Rough figures, taken from calculations and perturbed at random.

For interstitial Au (Au(i)) diffusion in zinc-blende gallium(III) phosphide (q=+1), we find the approximate DFT-HSE06 migration barrier (in all three dimensions) to be 0.68 eV.
With approximate DFT-r2SCAN, the solute-vacancy binding energy (positive if they attract) for migration of the Ti(Au)–V(Au) pair in fcc gold is 0.04 eV.
In the approximate DFT-HSE06 description of migration of the S(O)–V(O) pair in bixbyite yttrium(III) oxide (q=0) (remark: At the highest saddle the closed shell isn't the lowest electronic state), the top of the highest hop in which the guest moves is about 2.2 eV.
Approximate DFT-r2SCAN puts the energy relative to the main interface site (as an interstitial, in the interior of Si0.75Ge0.25) for Mg in place of Ge or Si at the interface of Si0.75Ge0.25 on Si(110) (1.19×10¹⁴ per cm²) (remark: another sort of site lies lower; the alloy is an ordered stand-in) at -0.11 eV.
Turning to monolayer MoS2 on TiSe2, the approximate r2SCAN+rVV10 unrelaxed work of separation amounts to 0.01 J/m².
With the approximate DFT-r2SCAN functional, the activation energy of diffusion for migration of the Ga(W)–V(W) pair in bcc tungsten works out to 5.4 eV.
